compound; symmetry; theory; remark; result
Ta2MnGaCoGeO12; P4_2nm, No. 102; ML-DFT (r2SCAN); -; electron polaron mass 3.19 m_e
P6/mmm YSi2(10-10) on Pm-3m CsPbCl3(100); -; ML-r2SCAN+rVV10 with HSE06 band edges; this method failed a lab check; hole barrier 0.68 eV